Please note that all values here are machine-learned estimates of the indicated method's results, not actual calculations or measurements. Some random noise has been added.

Question: For an extra Mo atom between lattice sites at the interface of ScGe on Si(110) (remark: an idealized interface), what is the solute segregation energy (energy with the dopant at its preferred interface site less that with it in the semiconductor) in ML-estimated r²SCAN? Answer: about -1.77 eV.
Checked the ML-estimated r²SCAN work of separation (relaxed, with the impurity staying on whichever surface gives the lower energy) for a film of Ag(111) on TiO₂(110) (rutile structure) with S at 1/2 monolayer coverage at the interface (remark: not checked against measurements) and got 0.4 J/m².
ML-estimated r²SCAN | Zn substituting for Si at the Si(001) face beneath a layer of W (remark: an idealized interface) | segregation energy (negative when the best interface site is more stable than a site inside the semiconductor) | -1.8 eV
ML-estimated r2SCAN+rVV10 predicts the work of separation (relaxed separated slabs minus the joined interface, per unit area, with the impurity on its preferred side) for Ta₂C(011̄2) (anti-CdI2 structure) covered first with 0.62 ML of S and then with TiAl(101) (remark: this method has passed no lab check, and failed one on pairs that react) to be 2.4 J/m².
Applied to Nb at an interstitial site at the Ge(110) face beneath a layer of Ni₂Ge (remark: an idealized interface), ML-estimated r²SCAN gives the interface segregation energy as about -3.32 eV.
For the W-H pair (W_{i}–H_{O}) in θ-aluminium oxide (C2/m, No. 12), the binding energy (positive if they attract) (between neutral defects) expected from ML-estimated HSE is 2.14 eV.
When Bi replacing Te adjacent to P replacing Te in cubic ZnTe is treated with ML-estimated HSE, the E_bind for neutral defects (positive if bound) is -0.2 eV.
Note that the ML-estimated HSE binding energy (positive if they attract) (between neutral defects) for a substitutional Li impurity at the Si site next to Cl at an interstitial site in zircon (ZrSiO₄) is 5.3 eV.
The binding energy E_b for neutral pair from neutral constituents (energy cost of separating the pair) obtained with ML-estimated HSE for the Nb–Be complex (Nb_i–Be_Ge) in diamond-cubic Ge (Fd-3m, cubic) is 2.0 eV.
According to ML-estimated r2SCAN+rVV10, the work of separation for Al₃Sc(111) on NbB(010) (CrB structure) with C at 1 monolayer coverage between them (remark: this method has passed no lab check, and failed one on pairs that react) equals 3.0 J/m².
In ML-estimated HSE, the E_bind for neutral defects (energy released on pairing) associated with a defect pair of sodium at an interstitial site and copper at the magnesium position in B1 magnesia is 6.7 eV.
The ML-estimated r²SCAN prediction for the bulk-to-interface transfer energy (dopant energy at the best interface site minus that in the semiconductor) of a substitutional As atom at the boundary between Si(001) and a film of a-Ba₀.₈La₀.₂O₁.₁ (remark: an idealized interface; a learned potential made the glass) is -0.5 eV.
Note on the 1NN complex of Cl on the S sublattice with one Fe atom adsorbed on the sheet in ML WS₂: pairing energy (isolated neutral defects minus neutral pair, positive if bound) with ML-estimated HSE is 1.9 eV.
Within ML-estimated HSE, the binding energy (positive if they attract) (between neutral defects) for Zr at an interstitial site next to a Ga vacancy in zincblende gallium arsenide (F4̄3m, #216) comes to about 4.6 eV.
Note on the phosphorus–sodium complex (P(O)–Na(Sn)) in tetragonal SnO: association energy (neutral defects, energy released on pairing) with ML-estimated HSE is 0.0 eV.
The ML-estimated HSE value of the binding energy (positive if they attract) (between neutral defects) for the (Co_i–Co_Ge) defect complex in zinc-blende Si0.5Ge0.5 (chemically ordered alloy) is 1.5 eV.
